crystal  theory  remark  Vth change [V]
amorphous SiO2/HfO2 with a mixed-oxide dipole layer (50% Ba, 50% La, 3.6×10¹⁴ cations/cm²)  ML-DFT (r2SCAN)  a learned potential made the glass; this method failed a lab check; the HfO2 is largely crystalline  -1.063
amorphous SiO2/HfO2 gate stack with 75% Ga–25% Mo oxide dipole layer  ML-DFT (r2SCAN)  a learned potential made the glass; this method failed a lab check; the HfO2 is largely crystalline  0.092